# Properties predicted by machine learning for real and hypothetical materials (not calculations)

Calculations on the (100) surface of Gd2Cr4O15 [P-1] with ML-r2SCAN yield a VBM depth below vacuum of 8.06 eV.